These calculated values have been blurred a little, so none is exact

Q: What does approximate DFT-HSE06 give for the (Si_{Hf} + Y_{Hf}) complex in monoclinic HfO2 (remark: some electrons of Si_Hf–Y_Hf(-3) may be the host's own; some electrons of Si_Hf(-2) may be the host's own)?
A: The Eb (Si_{Hf}′′ + Y_{Hf}′ -> (Si_{Hf}–Y_{Hf})′′′, positive if bound) is -0.21 eV.